Machine-learning estimates, not calculations

At the estimated r2SCAN level, interstitial As in charge state 0 in Si3N4 (P63/m) (β-phase) shows an energy barrier for diffusion (excluding formation) of 0.27 eV.
At the surrogate r2SCAN level, the +2 state of S_O bound to a nearest-neighbour O vacancy in bixbyite Sc2O3 shows a rate-limiting migration barrier of 1.98 eV.
According to ML-estimated HSE06, molybdenum migration by the interstitial mechanism in Si2N2O (Cmc21) (orthorhombic, charge +1) has a kinetic barrier to long-range diffusion of 0.5 eV.
According to estimated r2SCAN, diffusing Co interstitials in the 0 charge state in ZnTe (F-43m) (zinc-blende) has a hopping barrier for long-range diffusion of 0.25 eV.